Surrogate-model predictions for materials that may not exist

Sc(OH)Cl2·5H2O in P-1; ML-r2SCAN+rVV10; electron band mass: 12 mₑ
RbK2TlCl4 in No. 111; ML-r2SCAN+rVV10; electron band mass: 0.8 mₑ